Estimates, from a fitted model

For each compound: ML-estimated band gap [electron volts]; ML-estimated formation enthalpy [eV/at.]; ML-estimated Debye characteristic temperature [K]; ML-estimated atomic volume Ω [Å³]
Zn₀.₉₉Ga₀.₀₁As₀.₀₁S₀.₉₉ is 3.53, -1.04, 342, 19.82
PbMo0.79W0.21O4 is 3.44, -1.83, 236, 14.97
Mn0.9506B0.0294Ga2.01O4 is 3.62, -2.25, 527, 10.74
Cs2AgBi0.71Sb0.29Br6 is 2.14, -1.25, 138, 36.1
Ga2Ag2Te3Se is 1.33, -0.36, 184, 28.2
NdMg₃Fe₄O₁₂ (neodymium magnesium iron oxide) is 1.31, -2.33, 613, 10.20
Tb0.02Dy0.98ClO is 5.61, -3.43, 311, 16.90
MgCuSe₂ (magnesium copper selenide) is 1.16, -0.78, 233, 21.9
Nb₀.₅Ni₀.₅S₂ (niobium nickel sulfide) is 0.62, -0.80, 316, 17.65
HfSe₁.₈₁Te₀.₁₉ is 0.78, -1.43, 193, 25.4
Cs2GeHgSe4 is 2.24, -0.85, 126, 33.8
LiFeAs₀.₀₁P₁.₉₉O₇ is 2.60, -2.38, 540, 11.59
Fe₀.₂Si₂₆Ru₁₄.₈ is 0.74, -0.53, 590, 13.57
Tb₄TiS₄O₄ is 0.97, -3.03, 335, 17.37
Ga₀.₃In₀.₇SiAgSe₄ is 2.22, -0.54, 204, 25.1
Cs₂WCl₅.₄₆O₀.₅₄ is 1.26, -1.76, 140, 29.8
Tl₃SbAs₁₀S₁₈ is 1.96, -0.24, 183, 24.3
Al₀.₂₄Cd₀.₇₆Sb₀.₁Te₀.₉ is 1.61, -0.49, 172, 32.3
Rb₆Mn₂In₂Si₉O₂₆ is 4.19, -2.75, 424, 14.95
RbCa0.99Tm0.01I3 is 4.94, -1.82, 125, 42.7
TaZnS₃ (tantalum zinc sulfide) is 1.14, -0.99, 236, 20.2
GaAs₀.₃₁Sb₀.₆₉ is 0.69, -0.27, 290, 26.5
Sr₂La₄Cu₂S₁₁ (strontium lanthanum copper sulfide) is 1.74, -1.94, 292, 22.6
Co₀.₈₅Sr₀.₁₅I₂O₆ is 3.41, -0.67, 244, 14.94
GdClSe₀.₇₅Te₀.₂₅S₄ is 2.05, -0.98, 206, 25.5
Al₀.₆₄In₀.₁₃Ga₀.₀₅₇₅B₀.₁₇₂₅N is 4.34, -1.23, 756, 10.50
Ge0.3Sn0.7Se is 0.92, -0.42, 194, 25.7
NaNb0.9Sb0.1O3 is 3.42, -2.60, 475, 12.32
Mg₂BH₄NO₃F₂ is 6.67, -2.09, 554, 8.71
YbSb2Se4 is 0.63, -0.78, 184, 26.8
Mn₃W₄S₁₄ (manganese tungsten sulfide) is 1.79, -0.77, 230, 19.62
Nb₃TeS₃Br₉I₄ is 1.47, -0.69, 135, 32.2